Neural-network predictions for real and hypothetical materials.

| Formula | Symmetry | Method | Remark | Result |
|---|---|---|---|---|
| In₃Ru on a HfSiO₄ substrate | - | ML-DFT-r2SCAN | a learned potential made the glass; this method failed a lab check | effective work function of the metal on the dielectric 4.19 eV |
| Rb₂K₂HgAs₂ | R3̄m, rhombohedral | ML-r2SCAN+rVV10 | - | formation energy per atom -0.52 eV/atom |
| HfO(TeO3) | P42/mnm | ML-r2SCAN+D4 | - | shear modulus μ 54 GPa |
| Ca₂Mg₂MnV₆O₁₄ | P2₁, monoclinic | ML-r2SCAN+U | - | electron effective mass m* 15.0 mₑ |